compound	symmetry	theory	result
Li2RaSe2	I4/mmm	ML-DFT (r2SCAN)	electronic permittivity by r2SCAN 4.9
RbMgVO4	Pnma	ML-hybrid DFT (HSE06)	electronic permittivity 2.8